Ir1 Ru4    ML-estimated volume modulus    310 GPa

Cu2.52Ir0.48N    ML-estimated band gap energy    0.78 eV

Na1 Nd1 O6 Ti2    ML-estimated heat conductivity    0.021 W/(cm K)

Ni2 O4 Ti1    ML-estimated enthalpy of formation    -2.23 eV atom⁻¹

hexagonal C1 Li2 Mn3 O11 V2 (P6_3/m)    ML-estimated volume modulus    80 GPa

Cl2 Cu7 O18 Si6    ML-estimated highest zone-center phonon frequency    1100 cm⁻¹

GePbS2    ML-estimated heat conductivity    0.053 W/(cm K)

cubic Fe0.658Bi0.282O [Fm-3m]    ML-estimated stiffness coefficient C11    162 GPa

NbFeP    ML-estimated volume resistivity    250 μΩ cm

Nb2 P1 Se10 Tl1    ML-estimated band gap energy    1.11 eV

Ti0.2Nb0.8    ML-estimated thermal expansion coefficient    8.9 10⁻⁶/K

Lu4 O4 Te4 Ti1    ML-estimated band gap energy    0.32 eV